OsPd₂WS₆ [P3m1] was studied in ML-r2SCAN+rVV10, where its estimated electronic band gap equals 0.00 eV. SrTi₂O₅ [Cmce] was studied in ML-r²SCAN, where its estimated electronic band gap equals 2.67 eV. Na5Al2Ga3Bi5Sb15 [Pnma] was studied in ML-r2SCAN+rVV10, where its estimated electronic band gap equals 0.52 eV. Li₅AsO [Pnma] was studied in ML-r2SCAN+rVV10, where its estimated electronic band gap equals 2.09 eV. Y₃Rh₂ [R3̄] was studied in ML-r²SCAN, where its estimated electronic band gap equals 0.00 eV. Within ML-r²SCAN, CsCu₂F₇ [C2/c] is found to have an estimated electronic band gap of 1.15 eV. RbAgCO₃ [Ibca] was studied in ML-r²SCAN, where its estimated electronic band gap equals 2.77 eV. SrCaCu [P21/m] was studied in ML-r2SCAN+rVV10, where its estimated electronic band gap equals 0.00 eV.